Surrogate-model predictions

With ML-estimated HSE06, we obtain for Br on the O sublattice paired with Be occupying one Ge site at nearest-neighbour distance in α-quartz GeO2 (P3121) a fixed-charge binding energy (q = +1) of 1.82 eV.
With ML-HSE06, we obtain for a Si_O substitution paired with a Cu atom at an interstitial site in α-quartz SiO2 (remark: shallow levels aren't counted) a ε(-1/-3) − E_V of 7.47 eV.
Calculations on vacancy-mediated N diffusion in AlAs (F-43m) (zinc-blende, on As's site, paired with a vacancy of As, charge +1) with ML-r2SCAN yield a kinetic barrier to long-range diffusion of 2.68 eV.
With estimated HSE06, we obtain for Mg on B's site next to Se on N's site in bulk hexagonal BN a binding energy (positive if they attract) (Mg_B(-1) + Se_N(+1) → Mg_B–Se_N(0)) of 1.9 eV.
Calculations on the 1NN complex of interstitial K with the Zr_Al substitutional defect in corundum (Al2O3) with ML-estimated HSE06 (remark: shallow levels aren't counted) yield a transition level above valence band (+1/0) of 6.47 eV.
Calculations on the first-neighbour pair formed by the C interstitial and a single Cl interstitial in diamond cubic Si (Fd-3m) with ML-predicted HSE06 yield a pair binding energy for a Fermi level at mid-gap of 1.71 eV.
With surrogate HSE06, we obtain for S migration by the vacancy mechanism in Y3Al5O12 (Ia-3d) (garnet, on O's site, paired with a vacancy of O, charge 0) a migration barrier of 3.82 eV.
Calculations on the F_O-In_Zr pair in monoclinic ZrO2 with ML-estimated HSE06 yield an energy lowering upon pairing, F_O(+1) + In_Zr(-1) → F_O–In_Zr(0) of 0.48 eV.
With estimated HSE06, we obtain for migration of interstitial Ga in In2O3 (Ia-3) (bixbyite, charge +3) a migration barrier of 0.96 eV.
Calculations on substitutional Sb on the Si site adjacent to H at an interstitial site in zinc-blende SiGe (an ordered alloy) with ML-estimated HSE06 (remark: shallow levels aren't counted) yield a ε(+2/0) referenced to the valence band edge of 0.06 eV.
Calculations on a single Bi atom replacing C immediately neighbouring the Sn_C substitutional defect in 4H-SiC (P63mc) with estimated HSE06 (remark: shallow levels aren't counted) yield a +3/+2 level relative to the VBM of 0.1 eV.
Calculations on the Nb_Si-V_N pair in orthorhombic Si2N2O with ML-HSE06 (remark: shallow levels aren't counted) yield a thermodynamic charge transition level (+2/+1) from the valence band of 1.59 eV.